Calculated results with some random noise added

We ran approximate HSE06 on the B-on-C substitution immediately neighbouring P substituting for Si in 3C-SiC and found that its binding energy (positive if they attract) (B_C(-1) + P_Si(+1) → B_C–P_Si(0)) is 1.07 eV.

We ran approximate HSE06 on interstitial F next to interstitial F in α-quartz SiO2 (remark: the host may rearrange around F_i–F_i(0); F_i can rearrange into a lower defect) and found that its binding energy (positive if they attract) (F_i(0) + F_i(0) → F_i–F_i(0)) is 2.23 eV.

We ran approximate HSE06 on the nearest-neighbour pair of a single O atom replacing N and one O atom in place of a host N atom in wurtzite AlN and found that its 0/-2 thermodynamic level (from VBM) is 5.58 eV.

When a complex of a single Be atom replacing Ga and the S_As substitutional defect at nearest-neighbour separation in CuAu-type InGaAs2 (an ordered alloy) is calculated with approximate HSE06, the charge-conserving binding energy for Be_Ga(-1) + S_As(+1) → Be_Ga–S_As(0) is 0.65 eV.

When Ag(i) [0] in cuprite Cu2O (unpaired electrons: 1) is calculated with approximate r2SCAN (remark: The search reached its limit of time before it had tried every likely hop, so a lower path is likelier than usual; The lowest form's or the saddle's largest moves, in the smaller cell and then in HSE06, add up to over 0.8 Å, so HSE06's value is less sure), the migration energy (in all three dimensions) is 0.04 eV.

When La on Ca's site next to O on F's site in CaF2 (Fm-3m) is calculated with approximate HSE06, the (+1/0) level measured from the valence band maximum is 2.29 eV.

We ran approximate HSE06 on P on Si's site next to interstitial O in beta-Si3N4 (P63/m) and found that its pair binding energy for a Fermi level at the valence band's top is 0.07 eV.

When Ge occupying one Ga site as a nearest neighbour of C substituting for Ga in hexagonal GaN is calculated with approximate HSE06, the +2/+1 level below the conduction band minimum is 0.5 eV.

When a complex of S in place of one O atom and substitutional Ta on the Hf sublattice in monoclinic HfO2 is calculated with approximate HSE06 (remark: some electrons of S_O–Ta_Hf(-2) may be the host's own; a level of S_O–Ta_Hf may be missing), the position of the -1/-2 level above the VBM is 5.68 eV.

We ran approximate HSE06 on Mg on Zr's site next to Sr on Zr's site in monoclinic ZrO2 (remark: the host may rearrange around Mg_Zr–Sr_Zr(0); the host may rearrange around Mg_Zr–Sr_Zr(-2)) and found that its CBM-referenced depth of ε(0/-2) is 4.54 eV.

When Ge substituting for Si next to a C atom at an interstitial site in silicon is calculated with approximate HSE06, the ε(+1/0) above the valence band maximum is 0.42 eV.

When the N_O-Sc_Hf complex in HfZrO4 (Pc) (an ordered alloy) is calculated with approximate HSE06 (remark: the host may rearrange around N_O–Sc_Hf(+4); the host may rearrange around N_O(+5); N_O(+5) may not be converged), the energy gain upon N_O(+5) + Sc_Hf(-1) → N_O–Sc_Hf(+4) is 1.36 eV.

When a missing Zn atom in zinc-blende ZnS is calculated with approximate HSE06, the transition level for 0/-2 relative to the VBM is 0.8 eV.

When substitutional C on the S sublattice paired with Ta on the W site in tungstenite (WS2) (P63/mmc) is calculated with approximate HSE06, the transition level below conduction band (-1/-2) is 0.6 eV.

When C on N's site next to a vacancy of O in orthorhombic Si2N2O is calculated with approximate HSE06, the transition level above valence band (-1/-2) is 6.07 eV.

We ran approximate HSE06 on a missing aluminum atom beside a Mg_Al substitution in alpha-Al2O3 (R-3c) (remark: Mg_Al–v_Al(+1) can rearrange into a lower defect; the host may rearrange around Mg_Al–v_Al(+1); Mg_Al–v_Al(0) can rearrange into a lower defect; Mg_Al–v_Al can rearrange into a lower defect) and found that its location of ε(+1/0) above the valence band edge is 1.21 eV.

When La in interstitial configuration carrying total charge +3 in BN (zinc-blende) is calculated with approximate r2SCAN (remark: In r2SCAN a form with the displaced host atom further from the guest, or the host further rearranged, lies up to 1.0 eV below the lowest compact form), the migration barrier (in all three dimensions) is 3.6 eV.

We ran approximate r2SCAN on Ga_i in charge state +3 in HfSiO4 (I41/amd) (zircon-type) and found that its hopping barrier for long-range diffusion (along [0 0 1]) is 0 eV.

We ran approximate r2SCAN on Mg_int in the +2 charge state in bulk 2H-MoS2 and found that its migration barrier (within the (0 0 1) plane) is 0.99 eV.

We ran approximate HSE06 on the Mg_Ga-Si_As complex in zinc-blende GaAs (F-43m) and found that its binding energy for Mg_Ga(-1) + Si_As(-1) → Mg_Ga–Si_As(-2) is -0.8 eV.

We ran approximate HSE06 on a missing Al atom beside Si in place of one Al atom in rhombohedral LaAlO3 (remark: the host may rearrange around Si_Al–v_Al(0)) and found that its binding energy, neutral complex from neutral partners is 4.82 eV.

When In on Ga's site next to interstitial Ga in beta-Ga2O3 is calculated with approximate HSE06, the binding energy with pair and constituents neutral is 0.13 eV.

We ran approximate HSE06 on the Hf_La-O_i complex in A-type La2O3 and found that its stabilization energy of the pair in Hf_La(+1) + O_i(0) → Hf_La–O_i(+1) is -0.12 eV.

We ran approximate r2SCAN on interstitial Be diffusion in AlAs (F-43m) (zinc-blende, charge +2) and found that its energy barrier for diffusion (excluding formation) (in all three dimensions) is 0.84 eV.